ML-r2SCAN+rVV10 gives the (001) surface of BaLuCuSe2S (Cmcm) a γ_surf of 0.7 J m⁻².
ML-DFT (r2SCAN) gives Sc5N(20-1) surface (C2/m, #12) a γ_surf of 1.2 J m⁻².